At the ML-r2SCAN level, Ir6K5 (Cmmm) shows an elastic constant (C11) of 80 GPa.

According to ML-r2SCAN, PdNi2Ge (P4/mmm) has an elastic constant (C11) of 284 GPa.

At the ML-r2SCAN level, Sr2SiO4 (I-42m) shows an elastic constant (C11) of 131 GPa.

At the ML-r²SCAN+U level, ReCrO4 (C2/m) shows an elastic constant (C11) of 436 GPa.

According to ML-r2SCAN, Pt3NbTi4 (I4/mcm) has an elastic constant (C11) of 302 GPa.

At the ML-r2SCAN level, ScF3 (Pnma) shows an elastic constant (C11) of 107 GPa.

At the ML-r²SCAN+U+rVV10 level, W4TlK7Cl24 (P321) shows an elastic constant (C11) of 24 GPa.

According to ML-r2SCAN, UTh2Y2O10 (R-3m) has an elastic constant (C11) of 312 GPa.

According to ML-r2SCAN, Dy2O6Te (C2/c) has an elastic constant (C11) of 221 GPa.

At the ML-r2SCAN level, Cu3Co2La9 (Fmmm) shows an elastic constant (C11) of 53 GPa.

According to ML-r2SCAN, RuOsCr2Ta2 (Cmmm) has an elastic constant (C11) of 427 GPa.

At the ML-r²SCAN+rVV10 level, SnBiAs (C2/m) shows an elastic constant (C11) of 66 GPa.

According to ML-r2SCAN, MgRaO2 (P3121) has an elastic constant (C11) of 131 GPa.

According to ML-r2SCAN, RhYB4 (I4/mmm) has an elastic constant (C11) of 413 GPa.

According to ML-r²SCAN+rVV10 and r²SCAN, WCs4S5 (Ama2) has an elastic constant (C11) of 29 GPa.

At the ML-r2SCAN level, Mg4Se3SO16 (Cmcm) shows an elastic constant (C11) of 160 GPa.

According to ML-r²SCAN+U, MnNiHo2O6 (R-3) has an elastic constant (C11) of 324 GPa.

According to ML-r2SCAN, V2Mn2HfSrN5 (C2/c) has an elastic constant (C11) of 284 GPa.

According to ML-r²SCAN+U, Li6CoBr8 (Fm-3m) has an elastic constant (C11) of 45 GPa.

According to ML-r2SCAN, Ga3RhNi2Hf3 (P-62m) has an elastic constant (C11) of 274 GPa.

At the ML-r2SCAN level, O4TaNi (P4/mmm) shows an elastic constant (C11) of 389 GPa.

According to ML-r2SCAN, Pt4BaB (P6/mmm) has an elastic constant (C11) of 226 GPa.

At the ML-r²SCAN+rVV10 level, NiSr6Sb2 (P-62m) shows an elastic constant (C11) of 52 GPa.

At the ML-r²SCAN+rVV10 level, SnGa2Te (I-42d) shows an elastic constant (C11) of 71 GPa.

At the ML-r2SCAN level, Ti2C (P-31m) shows an elastic constant (C11) of 331 GPa.

At the ML-r2SCAN level, Sr2Pd4Ge3In (P-4m2) shows an elastic constant (C11) of 130 GPa.

At the ML-r2SCAN level, Sr3La4Al3Si9Au6 (Fmmm) shows an elastic constant (C11) of 152 GPa.

According to ML-r2SCAN, AuRh3Ca2 (R-3m) has an elastic constant (C11) of 202 GPa.

According to ML-r²SCAN+U, CrBaOF4 (Fdd2) has an elastic constant (C11) of 93 GPa.

At the ML-r2SCAN level, YbCuLa (Pnma) shows an elastic constant (C11) of 61 GPa.

According to ML-r2SCAN, Pd2Ta3Sr6 (P-6m2) has an elastic constant (C11) of 64 GPa.

At the ML-r2SCAN level, Ir3LaSi2 (P6/mmm) shows an elastic constant (C11) of 378 GPa.